Approximate values from a learned model for materials that may not exist

NaLi4PO4 [Fdd2] was studied in ML-DFT-r2SCAN, where its F_vib(100 K) equals 75 meV per atom.
Ag3TaS2Se2 [Cmm2] was studied in ML-r2SCAN+rVV10, where its F_vib(100 K) equals 21 meV per atom.